Estimates, from a fitted model

For each compound: ML-estimated lattice constant c [angstroms]; ML-estimated heat conductivity [W/(m K)]; ML-estimated melting point [K]
PPb3Se4I (P63mc) | 11.5 0.389 926
tetragonal calcium praseodymium cobalt oxide CaPrCoO4 (No. 139) | 13.0 3.11 1952
hexagonal potassium cobalt telluride K6CoTe4 (No. 186) | 9.7 1.00 1011
Pd1.61Mn0.39Si (P-62m) | 4.49 11.6 1337
tetragonal barium iron ruthenium oxide Ba3FeRuO7 (No. 139) | 18.2 2.02 1682
tetragonal cesium strontium niobium oxide Cs2SrNb4O12 (No. 123) | 14.3 1.36 1636
tetragonal erbium copper carbide ErCu2C2 (No. 139) | 8.1 26.8 1648
hexagonal magnesium vanadium carbide MgV2C (No. 194) | 13.2 31.5 1996
hexagonal neodymium iron scandium boride NdFeSc3B (No. 191) | 6.6 2.29 1293
tetragonal C2TiFe5Si2 (No. 127) | 5.2 6.5 1671
Cu7Se4 (P3m1) | 7.1 2.41 1212
tetragonal CdCaGe2P4 (No. 82) | 9.0 4.73 1124
Y3Cu9(SH)19Br8 (R-3) | 10.9 0.93 674
tetragonal ZnHCl (No. 129) | 7.8 1.96 443
CaGeCo (P4/nmm) | 6.7 17.7 1404
KTlO2 (R-3m) | 19.5 3.17 1381
hexagonal intermetallic Pt7Ag3 (No. 194) | 12.1 49.9 1591
rhombohedral rubidium cadmium iodide Rb4CdI6 (No. 167) | 14.9 0.409 764
LaGa1.08Al0.92 (P6/mmm) | 4.91 13.5 1644
tetragonal Ir5Si0.9Ge0.1B2 (No. 140) | 7.6 12.1 1821
tetragonal intermetallic Ti2.4Ni2Sn0.6 (No. 136) | 5.5 7.8 1566
trigonal Mg2.99Mn0.01Bi1.7Sb0.29Te0.01 (No. 164) | 7.6 1.19 1045
tetragonal CsSi2TbO6 (No. 142) | 13.5 1.73 1692
tetragonal zinc samarium manganese oxide Zn5Sm8Mn4O21 (No. 87) | 7.1 2.39 1835
Hf3Al0.3Si1.7 (P4/mbm) | 4.26 15.8 2451
tetragonal intermetallic Gd2GaCo2 (No. 127) | 5.4 9.7 1230
hexagonal intermetallic Sc0.9Ni0.1Fe2 (No. 194) | 8.9 14.3 1556
rhombohedral Rb(Mo3S4)2 (No. 148) | 13.0 2.43 1528
rhombohedral nickel tin selenide Ni3Sn2Se2 (No. 166) | 15.9 18.0 1016
tetragonal EuZnPO (No. 129) | 11.5 2.85 1628
trigonal copper palladium chloride Cu0.97Pd0.03Cl2 (No. 152) | 9.9 2.00 592
trigonal RbCaMg2B2O6F (No. 163) | 14.2 1.98 1557